Ac$_{6}$AgIn$_{3}$Te$_{14}$ [P3, no. 143] by ML-DFT (r2SCAN) => estimated bandgap 1.42 eV
SmTiO$_{2}$N [Pmc2$_{1}$, no. 26] by ML-DFT (r2SCAN) => m$_{h}$* 1.26 m_e